Estimated by a model fitted to DFT

formula  case  functional  binding energy for all-neutral constituents [eV]
monoclinic HfO2  nearest-neighbor pair of interstitial Mn and Sn substituting for Hf  ML-HSE06  0.28